{"compound": "CsThTlTe3", "space_group": "P21/m", "system": "at 300 K", "method": "ML-r2SCAN+rVV10", "isotopically pure lattice thermal conductivity [W/(m K)]": 0.59}
{"compound": "Ca3Y–amorphous ZrO2 interface", "method": "ML-DFT-r2SCAN", "remark": "a learned potential made the glass; this method failed a lab check", "effective work function [eV]": 3.54}